To the reader: each result here is what a machine-learned model estimates the named functional would give, not a calculation or measurement. Some random noise has been added.

For the Hf interstitial at the boundary between Si(110) and a film of ScSn2 (relaxed from COD 2003934) (remark: an idealized interface), the best-site segregation energy (interface minus semiconductor interior) expected from ML-DFT (r2SCAN) is about -1.90 eV.
Using ML-hybrid DFT (HSE06), we find that the binding energy (positive if they attract) (between neutral defects) for Ti on Mo's site next to interstitial Mn in 2H-MoS2 (P63/mmc) is 1.79 eV.
Property: relaxed interfacial work of separation; system: an interface holding O at an areal density of 7.1 nm^-2 between Pd(001) and RuO2(110) (remark: not checked against measurements); ML-DFT (r2SCAN) value: 1.7 J/m^2.
Result for a film of Sn(100) on Ta2O5(100) with 12.2 atoms/nm² of C at the interface (remark: this method failed a lab check: a work of adhesion's change between two substrates), ML-r²SCAN+rVV10 level, relaxed film-substrate work of separation: about 0.63 J/m^2.
For a system consisting of a defect pair in 1L WS2 with a single Si atom replacing S next to the F adatom (remark: all defects neutral), the ML-hybrid DFT (HSE06) pairwise binding energy is 4.04 eV.
Applied to the vacancy-dopant cluster Be2V in germanium (Ge) after capturing a single Co interstitial, ML-hybrid DFT (HSE06) gives the interstitial trapping energy (energy before capture minus energy after, neutral charge states throughout) as 2.3 eV.
For reference, the ML-hybrid DFT (HSE06) interstitial trapping energy (energy before capture minus energy after, neutral charge states throughout) for a dopant-vacancy complex of composition Bi3V in diamond cubic Si (Fd-3m) after capturing an interstitial Zr atom is 1.6 eV.
For the segregation energy (dopant energy at the best interface site minus that inside the semiconductor) of substitutional Al on the Si site at the Si(111) face beneath a layer of HfNi2Si2 (remark: an idealized interface), ML-DFT (r2SCAN) yields -0.8 eV.
The entry for the complex formed by a substitutional indium impurity at the tungsten site and interstitial chlorine in 2H-WSe$_2$ records the ML-hybrid DFT (HSE06) binding energy (neutral pair from neutral constituents, isolated defects minus complex) as 0.5 eV.
For a system consisting of Cr at an interstitial site at the interface that Si(111) forms with Hf3Si2 (remark: an idealized interface), the ML-DFT (r2SCAN) best-site segregation energy is about -2.2 eV.
At the ML-hybrid DFT (HSE06) level, the binding energy of the complex (neutral defects, energy cost of separating the pair) for a S–W defect pair (S_i–W_Si) in zincblende SiGe (modeled as an ordered alloy) is 2.3 eV.
Checked the ML-DFT (r2SCAN) interfacial work of separation for a layer of Ni(111) on a substrate of PtCoO2(01-12) with S at an areal density of 4.3 nm^-2 sandwiched between them (remark: not checked against measurements) and got about 0.89 J/m^2.
For a vacancy on the Ge sublattice complexed with a substitutional In impurity at the Ge site in zincblende GeSi (F-43m, an ordered alloy), the ML-hybrid DFT (HSE06) binding energy Eb (neutral pair from neutral constituents, positive means attraction) is 1.86 eV.
Note that the ML-DFT (r2SCAN) interface segregation energy (lowest-energy interface site minus semiconductor bulk site) for the WGe2/Si(111) heterointerface hosting Au at an interstitial site (remark: an idealized interface) is -1.9 eV.
